Estimates from a network trained on simulations for possibly hypothetical materials (not simulated directly)

| Compound | Symmetry | System | Method | Remark | Result |
|---|---|---|---|---|---|
| triclinic C7H13ClN2O | P-1, no. 2 | - | ML-r²SCAN+rVV10 | - | electron effective mass m* 5.9 m_e |
| orthorhombic Cs4Cd3F10 (cesium cadmium fluoride) | Cmce, no. 64 | - | ML-r2SCAN meta-GGA | - | εs 8.5 |
| AlSe glass (atomic ratio Al:Se = 32:68) | - | - | ML-r²SCAN+rVV10 | a learned potential made the glass | formation energy relative to the pure elements -0.68 eV per atom |
| orthorhombic UGeTe3 | Cmc2_1, no. 36 | - | ML-r²SCAN+rVV10 | - | modulus of elasticity in shear 14.3 GPa |
| P6_3/mmc K3As (0001)/P-4m2 HgCdTe2 (100) [zincblende (110)] interface, lattice match 4 | - | - | ML-r²SCAN+rVV10 | this method failed a lab check | work of separation W_sep 0.64 J/m2 |
| monoclinic Ca5SnTe6 (calcium tin telluride) | C2/m, no. 12 | - | ML-r²SCAN and r²SCAN+rVV10 | - | εs 17.7 |
| (11-2)-oriented monoclinic Ta2SiW5Os surface | C2/m, no. 12 | - | ML-r2SCAN meta-GGA | - | workfunction 4.74 eV |
| InAs0.625P0.375/AlSb, strained to InSb (001) | - | - | ML-HSE06 + spin-orbit coupling | this method failed a lab check | VBM of the first layer relative to the second layer -0.03 eV |
| (010)-oriented orthorhombic InTeGe surface | Cmcm, no. 63 | - | ML-r2SCAN meta-GGA | - | workfunction 4.52 eV |
| cubic Ga | Fm-3m, no. 225 | dilute Mn solute | ML-r2SCAN meta-GGA | - | solution energy relative to the elemental solute -0.29 eV |
| GeSiTeSe glass (atomic ratio Ge:Si:Te:Se = 18:28:35:19) | - | - | ML-r²SCAN+rVV10 | a learned potential made the glass | gravimetric density 4.33 g/cm³ |
| Mg2Si | Pnma | (100) surface | ML-r2SCAN meta-GGA | - | E_surf 0.75 J/m2 |
| cubic Po3SeO8 | Ia-3, no. 206 | - | ML-HSE06 hybrid DFT | - | E_form -0.68 eV per atom |
| Pd3FeSn | R-3m | (01-12) surface | ML-r2SCAN meta-GGA | - | workfunction 4.56 eV |
| Sr–Si–O glass (25 at.% Sr, 16.7 at.% Si and 58.3 at.% O) | - | - | ML-r²SCAN+rVV10 | a learned potential made the glass | gravimetric density 3.87 g/cm³ |
| triclinic Dy2Hf4Th6Mn5Nb3O30 | P1, no. 1 | - | ML-r2SCAN meta-GGA | - | modulus of elasticity in shear 74 GPa |
| tetragonal MgCu10SnTe2S2 | P4/mmm, no. 123 | - | ML-r2SCAN meta-GGA | - | predicted VBM–CBM gap 0.00 eV |
| orthorhombic ScZrGe4 (scandium zirconium germanide) | Amm2, no. 38 | - | ML-r2SCAN meta-GGA | - | predicted VBM–CBM gap 0.00 eV |
| amorphous Sb31Ti9S60 | - | - | ML-r²SCAN+rVV10 | a learned potential made the glass | formation energy relative to the pure elements -0.38 eV per atom |
| amorphous SiO2/HfO2 with an oxide layer of 50% La and 50% Tm | - | - | ML-r2SCAN meta-GGA | a learned potential made the glass; this method failed a lab check; the HfO2 is largely crystalline | gate threshold voltage shift -0.456 V |
| Si–Al–Ca–O–N glass (28.8 at.% Si, 6.6 at.% Al, 3.5 at.% Ca, 40.9 at.% O and 20.1 at.% N) | - | - | ML-r²SCAN+rVV10 | a learned potential made the glass | elastic modulus 125 GPa |
| GeTeSe glass (atomic ratio Ge:Te:Se = 23:50:27) | - | - | ML-r²SCAN+rVV10 | a learned potential made the glass | gravimetric density 5.02 g/cm³ |
| Zn2TeS | Pna21 | (010) surface | ML-r²SCAN+rVV10 | - | E_vac − E_VBM 5.82 eV |
| F-43m ZnSe (110)/Pnnm RuAs2 (010) junction, lattice match 3 | - | - | ML-r²SCAN+rVV10 with HSE06 band edges | - | VBM of the film relative to the substrate -0.37 eV |